Surrogate-model predictions

| crystal | method | work of separation W_sep [J/m^2] |
|---|---|---|
| BiNbO4(010) on BaSb2O6(10-11) | ML-estimated r²SCAN+rVV10 | 0.33 |